Surrogate-model predictions

With ML-HSE06, we obtain for an antimony atom occupying a gallium lattice site complexed with an aluminum atom occupying a gallium lattice site in ZB AsGa a binding energy Eb (EF at the CBM, positive if bound) of -0.02 eV.

With ML-estimated HSE06, we obtain for a silicon atom occupying a calcium lattice site complexed with a molybdenum atom occupying a calcium lattice site in fluorite CaF2 a binding energy Eb ((Mo_Ca–Si_Ca)³⁻ formed from Mo_Ca⁻ + Si_Ca²⁻, positive if bound) of 1.17 eV.

Calculations on Ag on Zn's site next to N on S's site in zinc-blende ZnS in F-43m with estimated HSE06 yield a binding energy Eb ((Ag_Zn–N_S)⁻ formed from Ag_Zn⁰ + N_S⁻, positive if bound) of 0.42 eV.

With surrogate HSE06, we obtain for a palladium atom occupying a carbon lattice site complexed with a phosphorus atom occupying a carbon lattice site in 4H-CSi a binding energy Eb ((P_C–Pd_C)⁰ formed from P_C⁺ + Pd_C⁻, positive if bound) of 0.41 eV.

With estimated HSE06, we obtain for Ti on Ga's site next to interstitial Ni in β-Ga2O3 in C2/m a binding energy Eb ((Ti_Ga–Ni_i)⁰ formed from Ti_Ga⁰ + Ni_i⁰, positive if bound) of 0.15 eV.

With ML-estimated HSE06, we obtain for a vacancy of C next to interstitial vanadium (V, which isn't a vacancy) in C in Fd-3m a binding energy Eb ((V_C–vanadium_i)²⁻ formed from V_C²⁻ + vanadium_i⁰, positive if bound) of 7.7 eV.

With ML-estimated HSE06, we obtain for interstitial copper complexed with a barium atom occupying a silicon lattice site in quartz (O2Si) in P3221 a binding energy Eb ((Ba_Si–Cu_i)⁺ formed from Ba_Si⁰ + Cu_i⁺, positive if bound) of 2.67 eV.

With ML-estimated HSE06, we obtain for Al on Ga's site next to Hf on In's site in InGaZnO4 in P2/m (an ordered alloy) a binding energy Eb (neutral pair from neutral constituents, positive if bound) of 0.06 eV.

Calculations on B on Cd's site next to Ge on Cd's site in zinc-blende CdTe in F-43m with surrogate HSE06 yield a binding energy Eb ((B_Cd–Ge_Cd)³⁺ formed from B_Cd⁺ + Ge_Cd²⁺, positive if bound) of -0.35 eV.

Calculations on an yttrium atom occupying an aluminum lattice site complexed with a selenium atom occupying an oxygen lattice site in alpha-Al2O3 with ML-predicted HSE06 yield a binding energy Eb ((Se_O–Y_Al)⁰ formed from Se_O⁰ + Y_Al⁰, positive if bound) of 0.16 eV.

With estimated HSE06, we obtain for interstitial lithium complexed with a chlorine atom occupying an oxygen lattice site in cuprite (Cu2O) a binding energy Eb ((Cl_O–Li_i)⁰ formed from Cl_O⁻ + Li_i⁺, positive if bound) of 0.75 eV.

With ML-estimated HSE06, we obtain for a manganese atom occupying a hafnium lattice site complexed with a calcium atom occupying a hafnium lattice site in m-HfO2 a binding energy Eb (Fermi level at the host's own trapped hole's level, positive if bound) of 0.5 eV.

With ML-estimated HSE06, we obtain for C on Ga's site next to Ta on Ga's site in wurtzite GaN in P63mc a binding energy Eb ((C_Ga–Ta_Ga)²⁺ formed from C_Ga⁺ + Ta_Ga⁺, positive if bound) of 0.29 eV.

Calculations on a tin atom occupying a silicon lattice site complexed with a hafnium atom occupying a silicon lattice site in beta-N4Si3 with surrogate HSE06 yield a binding energy Eb (neutral pair from neutral constituents, positive if bound) of -0.1 eV.

With ML-estimated HSE06, we obtain for a zirconium-site vacancy complexed with a magnesium atom occupying a zirconium lattice site in m-O2Zr a binding energy Eb (Fermi level at the host's own trapped hole's level, positive if bound) of 0.59 eV.

Calculations on a silicon-on-hafnium antisite complexed with a sodium atom occupying a hafnium lattice site in HfO4Si in I41/amd with ML-HSE06 yield a binding energy Eb (neutral pair from neutral constituents, positive if bound) of 1.26 eV.

With ML-HSE06, we obtain for interstitial chlorine complexed with interstitial carbon in A-type La2O3 a binding energy Eb (neutral pair from neutral constituents, positive if bound) of 1 eV.

With ML-predicted HSE06, we obtain for a strontium atom occupying an aluminum lattice site complexed with a manganese atom occupying an aluminum lattice site in wurtzite AlN in P63mc a binding energy Eb ((Mn_Al–Sr_Al)⁰ formed from Mn_Al⁺ + Sr_Al⁻, positive if bound) of 0.96 eV.

Calculations on Ca on Zn's site next to P on O's site in wurtzite ZnO in P63mc with ML-predicted HSE06 yield a binding energy Eb ((Ca_Zn–P_O)⁵⁺ formed from Ca_Zn⁰ + P_O³⁺ + 2 h⁺, positive if bound) of 1.25 eV.

Calculations on a niobium atom occupying a beryllium lattice site complexed with a chlorine atom occupying an oxygen lattice site in wurtzite BeO in P63mc with surrogate HSE06 yield a binding energy Eb (EF at the VBM, positive if bound) of -1.78 eV.

With ML-estimated HSE06, we obtain for interstitial potassium complexed with a germanium atom occupying a boron lattice site in cubic BN a binding energy Eb ((Ge_B–K_i)²⁺ formed from Ge_B⁺ + K_i⁺, positive if bound) of -0.75 eV.

With surrogate HSE06, we obtain for a potassium atom occupying a zirconium lattice site complexed with a hafnium atom occupying a zirconium lattice site in zircon (O4SiZr) a binding energy Eb ((Hf_Zr–K_Zr)⁰ formed from Hf_Zr⁰ + K_Zr⁰, positive if bound) of 0.17 eV.

With ML-estimated HSE06, we obtain for a substitutional titanium atom complexed with a substitutional palladium atom in c-Si a binding energy Eb ((Pd_Si–Ti_Si)²⁺ formed from Pd_Si²⁺ + Ti_Si⁰, positive if bound) of 0.5 eV.

Calculations on interstitial nitrogen complexed with interstitial lithium in B3 AlAs with ML-HSE06 yield a binding energy Eb (neutral pair from neutral constituents, positive if bound) of 2.11 eV.

With surrogate HSE06, we obtain for interstitial beryllium complexed with a tin atom occupying an indium lattice site in zinc-blende InP a binding energy Eb ((Sn_In–Be_i)³⁺ formed from Sn_In⁺ + Be_i²⁺, positive if bound) of -0.76 eV.

With ML-HSE06, we obtain for a scandium atom occupying a silicon lattice site complexed with a fluorine atom occupying an oxygen lattice site in sinoite (N2OSi2) a binding energy Eb ((F_O–Sc_Si)⁺ formed from F_O⁺ + Sc_Si⁰, positive if bound) of 1.16 eV.

With ML-HSE06, we obtain for interstitial chromium complexed with a germanium-site vacancy in hexagonal GeO2 a binding energy Eb ((V_Ge–Cr_i)³⁻ formed from V_Ge⁴⁻ + Cr_i⁺, positive if bound) of 4.97 eV.

With ML-estimated HSE06, we obtain for interstitial cobalt complexed with a zinc atom occupying an indium lattice site in bixbyite In2O3 a binding energy Eb ((Zn_In–Co_i)²⁺ formed from Zn_In⁰ + Co_i²⁺, positive if bound) of 1.73 eV.

Calculations on a zinc atom occupying a gallium lattice site complexed with a silicon atom occupying a gallium lattice site in CuAu-type In0.5Ga0.5As (modeled as an ordered alloy) with surrogate HSE06 yield a binding energy Eb ((Si_Ga–Zn_Ga)⁰ formed from Si_Ga⁺ + Zn_Ga⁻, positive if bound) of 0.29 eV.

Calculations on interstitial C next to interstitial Fe in 2H-WSe2 in P63/mmc with ML-predicted HSE06 yield a binding energy Eb (neutral pair from neutral constituents, positive if bound) of 1.31 eV.

Calculations on a scandium atom occupying a cerium lattice site complexed with a phosphorus atom occupying a cerium lattice site in cubic CeO2 with ML-predicted HSE06 yield a binding energy Eb ((P_Ce–Sc_Ce)⁺ formed from P_Ce⁺ + Sc_Ce⁰, positive if bound) of 0.67 eV.

With ML-HSE06, we obtain for a phosphorus atom occupying an oxygen lattice site complexed with a niobium atom occupying a magnesium lattice site in MgO in Fm-3m a binding energy Eb ((Nb_Mg–P_O)⁶⁺ formed from Nb_Mg³⁺ + P_O³⁺, positive if bound) of -2.27 eV.